formula, symmetry, case, method, result
monoclinic intermetallic WMnPt₃, C2/c, -, ML-r2SCAN, DOS at the Fermi level (SOC included) 0.576 per eV per atom
triclinic AsS₄Sc, P1̄, 300 K, ML-r²SCAN+rVV10, four-phonon percentage of the total scattering rate of heat-carrying phonons 7.3
trigonal Cr₄O₉Sb₂, P321, -, ML-r²SCAN+U, estimated smallest direct gap 2.13 eV
Ca2VInS6, P21/c, -, ML-r²SCAN+U, maximum integrated spin magnetization within an atomic sphere 1.52 μB
tetragonal intermetallic Ti₃Ru₂Ir, P4/mmm, -, ML-r2SCAN, Fermi-level density of states 0.524 per eV per atom
Sr2PtRhO6, C2/m, at 300 K, ML-r2SCAN, median phonon group velocity (heat-carrying modes) 2.97 km/s
orthorhombic In₂S₂Te, Immm, -, ML-HSE06, refr. index 2.71
monoclinic Ca₂HoO₆P, P2₁/c, -, ML-r2SCAN, splitting between the lowest and second-lowest conduction bands 0.09 eV
orthorhombic Al₆BeCa₄Ga₂Lu, Cmcm, -, ML-r2SCAN, elastic constant C33 109 GPa
monoclinic GeTe₅Y₆, C2/m, -, ML-r2SCAN, lowest of the three principal unscreened plasma energies 3.24 eV
Y3Mg3NiAuZn, P-6, -, ML-r2SCAN, interband imaginary permittivity ε″ at 3 eV 7.64
tetragonal intermetallic AlNbMo₂, P4/mmm, -, ML-r2SCAN, product of resistivity and electron mean free path along the most favourable axis 9.3 ×10⁻¹⁶ Ω m²